Surrogate-model predictions for materials that may not exist (not simulated directly):

Calculations on the (311) facet of Fe-Pd compound Fe₃Pd (space group Fm-3m) with ML-DFT (PBEsol) yield an E_surf of 2.35 J/m².